# ML estimates for materials that may not exist

Cd2MgO3 (Imm2), interstitial Cd by ML-DD-RSH-CAM (remark: further charges may be stable) -> (+/0) level relative to the valence band maximum 2.8 eV
TiPdSb (F-43m), (110) surface by ML-r2SCAN+rVV10 -> work function Φ 4.4 eV
ordered In0.75Al0.25As (P-43m, No. 215), substitutional lanthanum impurity at the indium site by ML-r2SCAN+rVV10 with HSE06 band edges (remark: further charges may be stable) -> (+/0) level relative to the valence band maximum 0.0 eV
Sr15Ge4P6Ir3 (P-3m1, No. 164), (20-21) slab by ML-DFT-r2SCAN -> r²SCAN adsorption energy of S -2.8 eV
NdMoO4Br (P-1, No. 2), substitutional rhodium impurity at the neodymium site by ML-DFT-HSE06 (remark: further charges may be stable; 4f levels left out) -> (0/-) level relative to the valence band maximum 1.5 eV
Hg0.5Cd0.3125Mg0.1875Se–Ga0.625Al0.375Sb heterointerface grown on GaSb(001) by ML-HSE06+SOC (remark: this method failed a lab check) -> E_v(Hg0.5Cd0.3125Mg0.1875Se) - E_v(Al0.375Ga0.625Sb) -1.0 eV
CsTaO3 (P31, No. 144) by ML-DFT-r2SCAN -> effective mass of electrons 1.8 m0
Ta2FeAg2MoWC (C2/m) by ML-DFT-r2SCAN -> K_0 197 GPa
YRuSn3 (Pm-3m) by ML-DFT-r2SCAN -> ħω_p 3.2 eV
HgPt2S4 (R-3m, No. 166), (0001) slab by ML-r2SCAN+rVV10 -> surface energy per unit area 0.2 J/m^2
Zn3Te2Se (I-4m2, No. 119), interstitial hydrogen atom by an ML model of the study of a defect (r2SCAN, against HSE06's band edges) (remark: further charges may be stable) -> defect formation energy for a midgap Fermi level, minimized over the allowed atomic chemical potentials 2.1 eV
P21/m MoTe2(001) on I41/a BaWO4(001) by ML-r2SCAN+rVV10 with HSE06 band edges (remark: this method failed a lab check) -> φ_Bn 3.0 eV
amorphous 67.5SnO2–23.8Al2O3–8.6In2O3 (mol%) by ML-r2SCAN+rVV10 (remark: a learned potential made the glass) -> tensile modulus 140 GPa
Sc3In3P2O2F20 (P21/m, No. 11) by ML-GW (G0W0 from r2SCAN) -> estimated band gap 6.7 eV
Rb3Li3NiH8 (Fm-3m, No. 225) by ML-DFT-r2SCAN -> effective mass of electrons 0.7 m0
Ca2LaInTe4 (I4/mcm, No. 140), (101) slab by ML-DFT-r2SCAN -> surface energy per unit area 0.4 J/m^2